Learned estimates of DFT results for known or invented materials (not first-principles results):

[ML-r2SCAN with HSE06 band edges] RuZn3 on InGaP2(001) (remark: this method failed a lab check): electron barrier height = 0.79 eV
[ML-r2SCAN+rVV10] WSi2(110)/single-layer HfSe2: unrelaxed work of separation W_sep = 0.77 J m⁻²